Surrogate-model predictions

| Formula | Theory | Remark | Ideal work of separation [J/m2] |
|---|---|---|---|
| Re(10-10) [P6_3/mmc] on top of SrGa4(103) [I4/mmm] | estimated r2SCAN+rVV10 | - | 2.93 |
| Pm(0001) [P6_3/mmc] on top of CuSe2(001) [Pnnm] | estimated r2SCAN+rVV10 | - | 3.32 |
| Pm-3m Ni3Si(100) on Pbam Ti9Se2(010) | estimated r2SCAN+rVV10 | - | 3.91 |
| Fm-3m Cu(110) on P63/mmc NiSb(10-10) | estimated r2SCAN+rVV10 | - | 1.92 |
| ZnS(110) [F-43m] on top of SnTe(110) [Fm-3m] | estimated r2SCAN+rVV10 | - | 0.33 |
| W(110) coating on ZrSiO4(101) | estimated r2SCAN+rVV10 | this method failed a lab check: a work of adhesion's change between two substrates | 1.66 |
| Sr4As2O(110) [I4/mmm] on top of Ag2BaSnS4(010) [I222] | estimated r2SCAN+rVV10 | - | 0.59 |
| Pmmn Ag3Sn(001) on Fm-3m Pt(110) | estimated r2SCAN+rVV10 | - | 3.28 |
| Sc2Se3(001) [Fddd] on top of Sb2S3(100) [Pnma] | estimated r2SCAN+rVV10 | - | 0.4 |
| CuAu3(110) [Pm-3m] on top of NiAl(110) [Pm-3m] | estimated r2SCAN+rVV10 | - | 3 |
| Pd5B2(100) [C2/c] on top of SiSe2(100) [Ibam] | estimated r2SCAN+rVV10 | this method failed a lab check: work of separation | 0.89 |
| Cu2ZnGeS4(110) [I-42m] on top of BaF2(110) [Fm-3m] | estimated r2SCAN+rVV10 | - | 0.49 |
| Mn2Au(001) [I4/mmm] on top of NbGa3(112) [I4/mmm] | estimated r2SCAN+rVV10 | - | 2.91 |
| P42/nmc ZrO2(001) on Fm-3m NaBr(100) | estimated r2SCAN+rVV10 | - | 0.32 |
| Mo(110) [Im-3m] on top of MoSi2(110) [I4/mmm] | estimated r2SCAN+rVV10 | - | 4.86 |
| Im-3m Cs(111) on Im-3m Cr(100) | estimated r2SCAN+rVV10 | - | 0.53 |
| Ti3Ge(110) [I-4] on top of MgBe2N2(0001) [P-3m1] | estimated r2SCAN+rVV10 | this method failed a lab check: work of separation | 1.51 |
| SmRh(111) [Pm-3m] on top of Ni(111) [Fm-3m] | estimated r2SCAN+rVV10 | - | 3.35 |
| Ni3B(010) [Pnma] on top of AgGaS2(101) [I-42d] | estimated r2SCAN+rVV10 | this method failed a lab check: work of separation | 2.52 |
| BaS3(001) [P-42_1m] on top of KCl(100) [Fm-3m] | estimated r2SCAN+rVV10 | - | 0.17 |
| Pm-3m CoGa(110) on Fm-3m Co(111) | estimated r2SCAN+rVV10 | - | 3.88 |
| Pm-3m Ni3Ge(111) on Fm-3m SrCl2(111) | estimated r2SCAN+rVV10 | this method failed a lab check: work of separation | 0.55 |
| Zr(0001) [P6_3/mmc] on top of PtGe(001) [Pnma] | estimated r2SCAN+rVV10 | - | 3.73 |
| TiCoSb(110) [F-43m] on top of Bi2O2Se(103) [I4/mmm] | estimated r2SCAN+rVV10 | - | 1.78 |
| Ni3P(110) [I-4] on top of HfIr3(100) [Pm-3m] | estimated r2SCAN+rVV10 | - | 4.16 |
| Cu(001) coating on ZrC(001) | estimated r2SCAN+rVV10 | this method has passed no lab check, and failed one on pairs that react | 2.45 |
| Ag2GeO3(011) [P2_12_12_1] on top of RbSmSe2(10-14) [R-3m] | estimated r2SCAN+rVV10 | - | 1.16 |
| TbAs(100) [Fm-3m] on top of CuAl(10-1) [C2/m] | estimated r2SCAN+rVV10 | - | 1.53 |
| NbAs(001) [I4_1md] on top of ZrGe2(001) [Cmcm] | estimated r2SCAN+rVV10 | - | 3.57 |
| BaNb4O6(001) [P4/mmm] on top of RbCl(100) [Fm-3m] | estimated r2SCAN+rVV10 | this method failed a lab check: work of separation | 0.44 |
| Fm-3m TiC(100) on C2/m Ni3Sn4(001) | estimated r2SCAN+rVV10 | - | 1.7 |
| TmTl(111) [Pm-3m] on top of KF(100) [Fm-3m] | estimated r2SCAN+rVV10 | this method failed a lab check: work of separation | 0.58 |